Estimates from a network trained on simulations for known or invented materials (not first-principles results)

Y15Zn2Cu4NiAg2 in I4/mcm / ML-r2SCAN / permittivity at 633 nm (ε2): 14.1
K2PbF6 in P-421m / ML-HSE06 / reflectance below the gap: 0.0338
Mg2Sn2As3P in C2, substitutional vanadium on the tin site, in the growth that favours it most / ML-r2SCAN+rVV10 with HSE06 band edges (remark: further charges may be stable) / formation energy with Fermi level at valence band top (charge -1): 2.77 eV
Na2SnBr3Cl in Immm / ML-r2SCAN+rVV10 shifted to the HSE06 gap / estimated onset above band gap: 0.055 eV